Machine-learning estimates, not calculations

| formula | space group | system | functional | result |
|---|---|---|---|---|
| cubic diamond (C) | - | As_C-Ni_i pair | estimated HSE06 | energy lowering upon pairing, As_C(0) + Ni_i(-1) → As_C–Ni_i(-1) 2.64 eV |
| polar orthorhombic HfO2 | - | P_Hf substitutional defect immediately neighbouring the F-on-O substitution | ML-estimated HSE06 | fixed-charge binding energy (q = -6) 1.75 eV |
| germanium | - | B on Ge's site next to Zn on Ge's site | ML-estimated HSE06 | binding energy (positive if they attract) (Fermi level at the valence band's top) -0.6 eV |
| α-quartz SiO2 | - | substitutional Na on the Si sublattice beside Ge substituting for Si | estimated HSE06 | energy lowering upon pairing, Ge_Si(0) + Na_Si(-2) → Ge_Si–Na_Si(-2) 0.23 eV |
| c-In2O3 | - | lithium atom occupying an indium site next to manganese substituting for indium | ML-HSE06 | binding energy for Li_In(-2) + Mn_In(0) → Li_In–Mn_In(-2) 0.15 eV |
| wurtzite AlN | P63mc | complex of Cl at a N site and a Li interstitial | ML-HSE06 | binding energy, neutral complex from neutral partners 1.05 eV |
| 4H-SiC | - | Ru substituting for Si and an extra H atom between lattice sites on neighbouring sites | ML-predicted HSE06 | binding energy for E_F pinned at mid-gap 1.21 eV |
| c-BN | - | W on B's site next to interstitial Co | ML-HSE06 | binding energy of the +4 complex -1.75 eV |
| bixbyite Y2O3 | - | phosphorus in place of one oxygen atom beside lanthanum on the yttrium site | estimated HSE06 | pair binding energy (La_Y(0) + P_O(+3) → La_Y–P_O(+3)) 0.32 eV |
| m-ZrO2 | - | substitutional Y on the Zr site adjacent to a single O interstitial | surrogate HSE06 | binding energy (positive if they attract) (Y_Zr(-1) + O_i(0) → Y_Zr–O_i(-1)) 0.28 eV |
| diamond cubic Si | Fd-3m | substitutional F on the Si site next to an extra Cr atom between lattice sites | ML-predicted HSE06 | complex binding energy for total charge 0 1.99 eV |
| InGaZnO4 | P2/m | nearest-neighbor pair of a Ta_Zn substitution and aluminum at a zinc site, an ordered alloy | ML-HSE06 | binding energy (positive if they attract) (Al_Zn(+1) + Ta_Zn(+1) → Al_Zn–Ta_Zn(+2)) -0.26 eV |
| wurtzite GaN | - | first-neighbour pair formed by the Ca-on-Ga substitution and Ti occupying one Ga site | ML-estimated HSE06 | binding energy for E_F pinned at mid-gap 0.73 eV |
| theta-Al2O3 | C2/m | nearest-neighbour pair of an interstitial Mn atom and an extra H atom between lattice sites | estimated HSE06 | equilibrium binding energy at the valence band's top -1.34 eV |